Surrogate-model predictions

When NbIr3(100) (Pm-3m)/Ni(100) (Fm-3m) is calculated with surrogate r2SCAN+rVV10, the work of separation is 5.38 J/m².